Crystal & Functional & Remark & Formation energy [eV per atom] \\
\hline
amorphous Ge44As12Sb7Te37 & ML-r2SCAN+rVV10 & a learned potential made the glass & 0.09 \\
amorphous Zr-Al-O (cation ratio Zr:Al = 78:22) & ML-r2SCAN+rVV10 & a learned potential made the glass & -3.57 \\
amorphous (Sn₀.₅₂Hf₀.₄₈)O₂ & ML-r2SCAN+rVV10 & a learned potential made the glass & -2.66 \\
amorphous Se-Sb-As (35 at.% Sb and 7 at.% As, balance Se) & ML-r2SCAN+rVV10 & a learned potential made the glass & -0.15 \\
amorphous (Si₀.₆₂Hf₀.₃₈)O₂ & ML-r2SCAN+rVV10 & a learned potential made the glass & -3.21 \\
amorphous tantalum zirconium niobium oxide (Ta₀.₆₈Zr₀.₁₇Nb₀.₁₅O₂.₄₁₅) & ML-r2SCAN+rVV10 & a learned potential made the glass & -3.10 \\
amorphous hafnium lanthanum scandium oxide (Hf₀.₇La₀.₂Sc₀.₁O₁.₈₅) & ML-r2SCAN+rVV10 & a learned potential made the glass & -3.77 \\
amorphous Si-W-O (cation ratio Si:W = 88:12) & ML-r2SCAN+rVV10 & a learned potential made the glass & -2.85 \\
amorphous Mg-Mo-P (25 at.% Mo and 19 at.% P, balance Mg) & ML-DFT (r2SCAN) & a learned potential made the glass & -0.08 \\
amorphous C-As (26 at.% As, balance C, 2.208 g/cc) & ML-r2SCAN+rVV10 & a learned potential made the glass & 0.50 \\
amorphous silicon hafnium tantalum oxide (Si₀.₄₇Hf₀.₂₇Ta₀.₂₆O₂.₁₃) & ML-r2SCAN+rVV10 & a learned potential made the glass & -3.14 \\
amorphous Fe-B-Cu-La (32 at.% B, 9 at.% Cu and 7 at.% La, balance Fe) & ML-DFT (r2SCAN) & a learned potential made the glass & 0.02 \\
amorphous Ti-Si-B (37 at.% Si and 9 at.% B, balance Ti) & ML-DFT (r2SCAN) & a learned potential made the glass & -0.49 \\
amorphous Sc₄Si & ML-DFT (r2SCAN) & a learned potential made the glass & -0.30 \\
amorphous Si₃₆.₅Al₁.₁O₃₈.₁N₂₄.₃ & ML-r2SCAN+rVV10 & a learned potential made the glass & -2.11 \\
amorphous Cu-N-B (5 at.% N and 4 at.% B, balance Cu, 3.268 g/cc) & ML-r2SCAN+rVV10 & a learned potential made the glass & 0.39 \\
amorphous Ag13Se87 & ML-r2SCAN+rVV10 & a learned potential made the glass & 0.09 \\
amorphous Bi53Y47 oxide & ML-r2SCAN+rVV10 & a learned potential made the glass & -2.50 \\
amorphous Si66Sr17La17 oxide & ML-r2SCAN+rVV10 & a learned potential made the glass & -3.21 \\
amorphous indium tin magnesium oxide (In₀.₆₄Sn₀.₂₄Mg₀.₁₂O₁.₅₆) & ML-r2SCAN+rVV10 & a learned potential made the glass & -1.88 \\
amorphous B-Fe-Hf (15 at.% Fe and 12 at.% Hf, balance B) & ML-DFT (r2SCAN) & a learned potential made the glass & -0.20 \\
amorphous Ni-P-Co (18 at.% P and 4 at.% Co, balance Ni) & ML-DFT (r2SCAN) & a learned potential made the glass & -0.20 \\
amorphous Ge40As16Sn9Te35 & ML-r2SCAN+rVV10 & a learned potential made the glass & 0.05 \\
amorphous Al₃₀.₅Lu₇.₃Ca₅.₂O₄₇.₃N₉.₇ & ML-r2SCAN+rVV10 & a learned potential made the glass & -2.97 \\
amorphous Sc83Al17 oxide & ML-r2SCAN+rVV10 & a learned potential made the glass & -3.69 \\
amorphous Co55P45 & ML-DFT (r2SCAN) & a learned potential made the glass & -0.32 \\
amorphous Hf-C-H (42 at.% C and 7 at.% H, balance Hf, 2.341 g/cc) & ML-r2SCAN+rVV10 & a learned potential made the glass & -0.51 \\
amorphous Te-Ga-Si-Ge (30 at.% Ga, 18 at.% Si and 11 at.% Ge, balance Te) & ML-r2SCAN+rVV10 & a learned potential made the glass & -0.08 \\
amorphous Se-S (33 at.% S, balance Se) & ML-r2SCAN+rVV10 & a learned potential made the glass & 0.11 \\
amorphous Si61Zr39 oxynitride with 20% N & ML-r2SCAN+rVV10 & a learned potential made the glass & -2.77 \\
amorphous H-P-N-C (28 at.% P, 13 at.% N and 11 at.% C, balance H, 2.376 g/cc) & ML-r2SCAN+rVV10 & a learned potential made the glass & -0.06 \\
amorphous tin gallium silicon indium oxide (Sn₀.₇₁Ga₀.₁₇Si₀.₀₈In₀.₀₄O₁.₈₉₅) & ML-r2SCAN+rVV10 & a learned potential made the glass & -1.86 \\